compound & functional & remark & barrier height Φ$_{Bn}$ [eV] \\
\hline
Sc on Ge(111) & ML-r2SCAN with HSE06 band edges & this method failed a lab check & 0.33 \\
ScIr contact on AlN(000$\bar{1}$) & ML-r2SCAN with HSE06 band edges & this method failed a lab check & 2.64 \\
CaAl$_2$ contact on Ge(001) & ML-r2SCAN with HSE06 band edges & this method failed a lab check & 0.33 \\
IrTe$_2$ contact on SiGe(110) & ML-r2SCAN with HSE06 band edges & this method failed a lab check & 0.76 \\
MoN contact on diamond(110) & ML-r2SCAN with HSE06 band edges & this method failed a lab check & 4.14 \\
Ti$_3$Ir contact on 4H-SiC(000$\bar{1}$) & ML-r2SCAN with HSE06 band edges & this method failed a lab check & 1.06 \\
ScSi contact on AlN(0001) & ML-r2SCAN with HSE06 band edges & this method failed a lab check & 2.15 \\
Y$_5$Ge$_3$ contact on β-Ga$_2$O$_3$(100) & ML-r2SCAN with HSE06 band edges & this method failed a lab check & 0.06 \\